A fitted model's guesses for known or invented materials.

ML-r2SCAN meta-GGA gives HfInAlON glass (19.8 at.% Hf, 19.4 at.% In, 3.9 at.% Al, 21.6 at.% O and 35.3 at.% N) (remark: a learned potential made the glass) a low-frequency dielectric constant of 22.
ML-r2SCAN meta-GGA gives amorphous As51Sn27Si22 oxide (remark: a learned potential made the glass) a low-frequency dielectric constant of 8.
ML-r2SCAN meta-GGA predicts that Mg–H glass (67 at.% Mg and 33 at.% H, 2.115 g/cm3) (remark: a learned potential made the glass) has a low-frequency dielectric constant of 13.
ML-r2SCAN meta-GGA gives amorphous Ni65Ta21Zr14 oxide (remark: a learned potential made the glass) a low-frequency dielectric constant of 16.
ML-r2SCAN meta-GGA gives SiAlLaON glass (23.3 at.% Si, 8.5 at.% Al, 7 at.% La, 44.1 at.% O and 17.1 at.% N) (remark: a learned potential made the glass) a low-frequency dielectric constant of 10.
ML-r2SCAN meta-GGA predicts that amorphous P21Ge21Se36Te22 (remark: a learned potential made the glass) has a low-frequency dielectric constant of 14.
ML-r2SCAN meta-GGA gives Ga–B–H glass (28 at.% Ga, 22 at.% B and 50 at.% H, 2.160 g/cm3) (remark: a learned potential made the glass) a low-frequency dielectric constant of 12.
ML-r2SCAN meta-GGA predicts that tellurium niobium oxide glass (Nb/(Te+Nb) = 0.1) (remark: a learned potential made the glass) has a low-frequency dielectric constant of 26.
ML-r2SCAN meta-GGA predicts that phosphorus magnesium aluminum oxide glass (Mg/(P+Mg+Al) = 0.22, Al/(P+Mg+Al) = 0.11) (remark: a learned potential made the glass) has a low-frequency dielectric constant of 5.1.
ML-r2SCAN meta-GGA predicts that indium aluminum phosphorus oxide glass (Al/(In+Al+P) = 0.23, P/(In+Al+P) = 0.18) (remark: a learned potential made the glass) has a low-frequency dielectric constant of 12.
ML-r2SCAN meta-GGA predicts that AlYHfON glass (23.5 at.% Al, 14.3 at.% Y, 8.3 at.% Hf, 15.1 at.% O and 38.8 at.% N) (remark: a learned potential made the glass) has a low-frequency dielectric constant of 17.
ML-r2SCAN meta-GGA predicts that amorphous Ge29As5Se36Te30 (remark: a learned potential made the glass) has a low-frequency dielectric constant of 15.
ML-r2SCAN meta-GGA gives germanium niobium oxide glass (Nb/(Ge+Nb) = 0.45) (remark: a learned potential made the glass) a low-frequency dielectric constant of 11.
ML-r2SCAN meta-GGA gives amorphous P84Sr10Al6 oxynitride with 28% N (remark: a learned potential made the glass) a low-frequency dielectric constant of 6.2.
ML-r2SCAN meta-GGA gives Pb–Si–Se glass (24 at.% Pb, 8 at.% Si and 68 at.% Se) (remark: a learned potential made the glass) a low-frequency dielectric constant of 19.
ML-r2SCAN meta-GGA predicts that silicon aluminum oxide glass (Al/(Si+Al) = 0.36) (remark: a learned potential made the glass) has a low-frequency dielectric constant of 4.9.
ML-r2SCAN meta-GGA predicts that YTiON glass (42.3 at.% Y, 1.8 at.% Ti, 34.2 at.% O and 21.8 at.% N) (remark: a learned potential made the glass) has a low-frequency dielectric constant of 21.
ML-r2SCAN meta-GGA predicts that tellurium zirconium oxide glass (Te0.59Zr0.41O2) (remark: a learned potential made the glass) has a low-frequency dielectric constant of 18.
ML-r2SCAN meta-GGA predicts that Ge–As–Se–S glass (19 at.% Ge, 16 at.% As, 19 at.% Se and 46 at.% S) (remark: a learned potential made the glass) has a low-frequency dielectric constant of 7.2.
ML-r2SCAN meta-GGA gives tantalum hafnium silicon oxide glass (Hf/(Ta+Hf+Si) = 0.3, Si/(Ta+Hf+Si) = 0.13) (remark: a learned potential made the glass) a low-frequency dielectric constant of 15.
ML-r2SCAN meta-GGA predicts that amorphous Si31Se69 (remark: a learned potential made the glass) has a low-frequency dielectric constant of 5.7.
ML-r2SCAN meta-GGA gives amorphous Sb35Si14Te37Se14 (remark: a learned potential made the glass) a low-frequency dielectric constant of 24.
ML-r2SCAN meta-GGA predicts that silicon phosphorus titanium oxide glass (P/(Si+P+Ti) = 0.11, Ti/(Si+P+Ti) = 0.08) (remark: a learned potential made the glass) has a low-frequency dielectric constant of 4.3.
ML-r2SCAN meta-GGA predicts that Pb–As–Te glass (31 at.% Pb, 20 at.% As and 49 at.% Te) (remark: a learned potential made the glass) has a low-frequency dielectric constant of 33.